Q: What does ML-r²SCAN+rVV10 shifted to the HSE06 gap give for Ca3InAs3 (P63/m)?
A: The α_direct at λ = 589 nm is 9.0 per μm.

Task: estimate the ML-r²SCAN shifted to the HSE06 gap result for the strontium calcium oxide Sr3CaO4 (Cmmm, no. 65).
Answer: α_direct at λ = 589 nm 0.0 per μm

Task: estimate the ML-r²SCAN+rVV10 shifted to the HSE06 gap result for the aluminum vanadium selenide Al2VSe4 (C2/m, no. 12).
Answer: α_direct at λ = 589 nm 0.1 per μm

Task: estimate the ML-r²SCAN shifted to the HSE06 gap result for Th3ZrO8 (P1).
Answer: α_direct at λ = 589 nm 0.0 per μm